In place of calculations or measurements, all entries below give a machine-learned model's estimate of what the named method would yield. Some random noise has been added.

Modelling one W atom in an interstitial position at the interface of Sc (hcp) on Si (001) (remark: an idealized interface) with ML-predicted DFT-r2SCAN, one finds that the segregation energy per dopant atom is -2.4 eV.
The short answer is that the ML-predicted r2SCAN+rVV10 impurity-modified work of separation for Cd (0001) bonded to YTaO4 (-111) with O at an areal density of 5.8 nm^-2 in between (remark: this method failed a lab check: a work of adhesion's change between two substrates) is 1.0 J/m².
Note on an overlayer of Pb (001) on Sn-terminated Zr2SnC (0001) with 0.91 ML of H at the buried interface (remark: this method has passed no lab check, and failed one on pairs that react): relaxed separation work (lower of the values for leaving the impurity on the film or on the substrate) with ML-predicted r2SCAN+rVV10 is 0.61 J/m².
The entry for an interface holding C at 11.3 atoms per nm² between Au (111) and MoB (112) (remark: not checked against measurements) records the ML-predicted DFT-r2SCAN work of separation (relaxed separated slabs minus the joined interface, per unit area, with the impurity on its preferred side) as 0.7 J/m².
The ML-predicted r2SCAN+rVV10 data give the relaxed separation energy per unit area for Ni (001) on Ta-terminated ε-TaN-structured TaN (0001) with an amount of H equivalent to 0.20 ML trapped beneath the film (remark: this method has passed no lab check, and failed one on pairs that react) as 4.79 J/m².
For YSi on SiGe (110) with a single Ag interstitial at the interface (remark: an idealized interface), we find the ML-predicted DFT-r2SCAN best-site segregation energy (interface minus semiconductor interior) to be -1.73 eV.
Entry for a single Mn interstitial at the interface between LaSi2 and SiGe (110) (remark: an idealized interface): ML-predicted DFT-r2SCAN segregation energy (best interface site versus semiconductor bulk, negative values favour pile-up) = -1.9 eV.
What does ML-predicted DFT-r2SCAN give for the segregation energy (dopant energy at the best interface site minus that inside the semiconductor) of SrGe on Si (110) with a single Ag interstitial at the interface (remark: an idealized interface)? about -2.9 eV.
The ML-predicted DFT-r2SCAN functional places the impurity-modified work of separation for an overlayer of Ba (110) on LaB6 (111) with 6.7 N atoms per square nanometre at the buried interface (remark: not checked against measurements) at about 2.00 J/m².
The ML-predicted DFT-r2SCAN data give the segregation energy (energy change on moving the dopant from inside the semiconductor to its most stable interface site) for Mo at an interstitial site at the Sb/Si (001) interface (remark: an idealized interface) as -0.4 eV.
The ML-predicted DFT-HSE06 functional places the pair binding energy (positive = bound) for neutral pair from neutral constituents for interstitial Ni next to interstitial S in diamond cubic Si (Fd-3m) at about 1.1 eV.
The interfacial segregation energy (energy at the preferred interface site, taking the semiconductor interior as zero) that ML-predicted DFT-r2SCAN assigns to a substitutional B atom at the interface of Si (001) with an overlayer of Ta2Si (CuAl2 type) (remark: an idealized interface) is -1.1 eV.
The film-substrate work of separation (including relaxation, with the impurity remaining on the surface where it is more stable) for the Ba (110)/LaB6 (111) interface after the addition of an amount of B equivalent to 2.12 ML (remark: this method has passed no lab check, and failed one on pairs that react), according to ML-predicted r2SCAN+rVV10, is 2.15 J/m².
Property: binding energy (positive if they attract) (between neutral defects); system: a Ta–Cu defect pair (Ta_Be–Cuᵢ) in wurtzite beryllium oxide; ML-predicted DFT-HSE06 value: -0.05 eV.
This section concerns the Ta_i defect at the interface that Ge (001) forms with Ni3Ge (remark: an idealized interface), whose segregation energy (final minus initial energy as the dopant leaves the semiconductor interior for the best interface site) in ML-predicted DFT-r2SCAN is -3.7 eV.
Entry for the complex formed by Co at an interstitial site and vanadium at an interstitial site in monoclinic zirconia: ML-predicted DFT-HSE06 binding energy (positive if they attract) (between neutral defects) = 0.2 eV.
